These calculated values have been blurred a little, so none is exact

According to approximate HSE06, a nearest-neighbor pair of Si replacing an As atom and Be at a B site in cubic BAs has a binding energy of the pair in charge state -1 of 0.02 eV.

According to approximate HSE06, N substituting for O in monoclinic HfO2 has a transition level above valence band (+4/+2) of 0.91 eV.

At the approximate HSE06 level, the F_O-Hf_Al complex in sapphire (Al2O3) shows an energy of the 0/-1 transition above the valence band top of 6.81 eV.

At the approximate HSE06 level, the N-on-Si substitution with an extra F atom between lattice sites as its nearest neighbour in silicon shows a binding energy (positive if they attract) (between neutral defects) of 2.22 eV.